Predictions of a model fitted to DFT for known or invented materials:

We ran ML-r2SCAN+rVV10 on amorphous W61As18Se21 (remark: a learned potential made the glass) and found that its energy of formation is 0.1 eV/atom.
We ran ML-r2SCAN+rVV10 on amorphous As<sub>0.5</sub>Te<sub>0.21</sub>Ge<sub>0.16</sub>Sb<sub>0.13</sub> (remark: a learned potential made the glass) and found that its energy of formation is 0.1 eV/atom.
When amorphous Si<sub>0.4</sub>Zn<sub>0.27</sub>K<sub>0.21</sub>B<sub>0.12</sub>O<sub>1.35</sub> is calculated with ML-r2SCAN+rVV10 (remark: a learned potential made the glass), the energy of formation is -2.5 eV/atom.
When amorphous Si71B29 oxide is calculated with ML-r2SCAN+rVV10 (remark: a learned potential made the glass), the energy of formation is -2.9 eV/atom.
When amorphous Si<sub>0.81</sub>Hf<sub>0.19</sub>O<sub>x</sub> is calculated with ML-r2SCAN+rVV10 (remark: a learned potential made the glass), the energy of formation is -3.1 eV/atom.
We ran ML-DFT (r2SCAN) on amorphous Ni45Ge36Al19 (remark: a learned potential made the glass) and found that its energy of formation is -0.2 eV/atom.
When amorphous Sn<sub>0.53</sub>Zn<sub>0.26</sub>Zr<sub>0.14</sub>W<sub>0.07</sub>O<sub>1.81</sub> is calculated with ML-r2SCAN+rVV10 (remark: a learned potential made the glass), the energy of formation is -2.0 eV/atom.
When amorphous Bi₀.₆₁B₀.₃₉OxNy (N/(N+O) = 0.05) is calculated with ML-r2SCAN+rVV10 (remark: a learned potential made the glass), the energy of formation is -1.7 eV/atom.
When amorphous P<sub>0.77</sub>Sr<sub>0.23</sub>O<sub>2.16</sub> is calculated with ML-r2SCAN+rVV10 (remark: a learned potential made the glass), the energy of formation is -2.6 eV/atom.
We ran ML-r2SCAN+rVV10 on amorphous Si<sub>0.49</sub>Se<sub>0.33</sub>Sc<sub>0.18</sub> (remark: a learned potential made the glass) and found that its energy of formation is -0.5 eV/atom.
When amorphous Mg<sub>0.59</sub>La<sub>0.24</sub>Ge<sub>0.17</sub>O<sub>1.29</sub> is calculated with ML-r2SCAN+rVV10 (remark: a learned potential made the glass), the energy of formation is -2.9 eV/atom.
We ran ML-r2SCAN+rVV10 on amorphous silicon hafnium boron oxynitride (Si<sub>0.78</sub>Hf<sub>0.17</sub>B<sub>0.05</sub>O<sub>0.522</sub>N<sub>0.969</sub>) (remark: a learned potential made the glass) and found that its energy of formation is -1.8 eV/atom.